Properties predicted by machine learning (not first-principles results):

With ML-r²SCAN+rVV10 with HSE06 band edges, we obtain for the Rh(100) [Fm-3m]/ZnPdF6(0001) [R-3] contact (remark: this method failed a lab check) an electron barrier height of 0.70 eV.
With ML-r²SCAN+rVV10 with HSE06 band edges, we obtain for the YPt3(111) [Pm-3m]/KZnF3(110) [Pm-3m] contact, lattice match 2 (remark: this method failed a lab check) an electron barrier height of 1.98 eV.
With ML-r²SCAN+rVV10 with HSE06 band edges, we obtain for P63/mmc C(0001) on Fm-3m LiCl(100) (remark: this method failed a lab check) an electron barrier height of 4.13 eV.
With ML-r²SCAN+rVV10 with HSE06 band edges, we obtain for Pm-3m Fe4N(100) on P21 HfZrO4(001) [ferroelectric hafnia (100)] (remark: this method failed a lab check) an electron barrier height of 1.63 eV.